## a-HfSiO4 with a PtZr overlayer
ML-r²SCAN results
remark: a learned potential made the glass; this method failed a lab check
gate electrode EWF: 4.01 eV

## a-SiO2 with a CoHf overlayer
ML-r²SCAN results
remark: a learned potential made the glass; this method failed a lab check
gate electrode EWF: 3.66 eV

## a-ZrO2 with an AuHf overlayer, with 4.5 interfacial O atoms per nm²
ML-r²SCAN results
remark: a learned potential made the glass; this method failed a lab check
gate electrode EWF: 3.67 eV

## CoNb on amorphous HfSiO4
ML-r²SCAN results
remark: a learned potential made the glass; this method failed a lab check
gate electrode EWF: 4.09 eV

## a-Al2O3 with a TaLa overlayer
ML-r²SCAN results
remark: a learned potential made the glass; this method failed a lab check
gate electrode EWF: 3.38 eV

## a-SiO2 with a NiPb overlayer
ML-r²SCAN results
remark: a learned potential made the glass; this method failed a lab check
gate electrode EWF: 3.97 eV

## a-ZrO2 with a largely disordered Rh3Y overlayer, with 2 interfacial O atoms per nm²
ML-r²SCAN results
remark: a learned potential made the glass; this method failed a lab check
gate electrode EWF: 4.18 eV

## a-ZrO2 with an AgSi overlayer
ML-r²SCAN results
remark: a learned potential made the glass; this method failed a lab check
gate electrode EWF: 4.00 eV

## a-SiO2 with a MnV overlayer
ML-r²SCAN results
remark: a learned potential made the glass; this method failed a lab check
gate electrode EWF: 4.04 eV

## a-HfO2 with a NiTi overlayer, with 7 interfacial O atoms per nm²
ML-r²SCAN results
remark: a learned potential made the glass; this method failed a lab check
gate electrode EWF: 3.86 eV

## a-ZrO2 with a Hf3W overlayer, with 4.5 interfacial O atoms per nm²
ML-r²SCAN results
remark: a learned potential made the glass; this method failed a lab check
gate electrode EWF: 3.59 eV

## a-HfO2 with a V3Ta overlayer, with 4.5 interfacial O atoms per nm²
ML-r²SCAN results
remark: a learned potential made the glass; this method failed a lab check
gate electrode EWF: 3.92 eV

## a-ZrO2 with a largely disordered Pb3V overlayer
ML-r²SCAN results
remark: a learned potential made the glass; this method failed a lab check
gate electrode EWF: 4.00 eV

## a-ZrO2 with a CrAg overlayer
ML-r²SCAN results
remark: a learned potential made the glass; this method failed a lab check
gate electrode EWF: 3.96 eV

## CoNi on amorphous SiO2
ML-r²SCAN results
remark: a learned potential made the glass; this method failed a lab check
gate electrode EWF: 4.28 eV

## a-SiO2 with a Pt3Cu overlayer
ML-r²SCAN results
remark: a learned potential made the glass; this method failed a lab check
gate electrode EWF: 4.94 eV